{"compound": "Ba(110) on PbF2(111) (fluorite structure)", "method": "ML-r²SCAN+rVV10", "remark": "this method failed a lab check", "work of separation [J/m²]": 1.4}
{"compound": "N2Nb3Ni3P4", "space_group": "P4/mmm", "method": "ML-r²SCAN", "predicted band gap [eV]": 0.0}
{"compound": "amorphous Ga24Ge12Se64", "method": "ML-r²SCAN+rVV10", "remark": "a learned potential made the glass", "density [g/cm³]": 4.5}
{"compound": "AlBaO4", "space_group": "C2221", "method": "ML-HSE06, on the structure from r²SCAN", "electronic permittivity in HSE06": 3.0}
{"compound": "Be7Ge8In12Mg3N32Th2", "space_group": "P-1", "method": "ML-r²SCANh", "electronic permittivity": 5.7}
{"compound": "CsLi2Sc30Mo6P39", "space_group": "P-3", "method": "ML-r²SCAN", "formation energy [eV/atom]": -1.4}
{"compound": "InSb2Se4Cl", "space_group": "C2/m", "system": "(31-3) surface, from the bulk band edges", "method": "ML-HSE06", "ionization energy [eV]": 6.0}
{"compound": "(011) Ge3NSb surface", "space_group": "Imma", "method": "ML-r²SCAN", "surface energy [J/m2]": 0.5}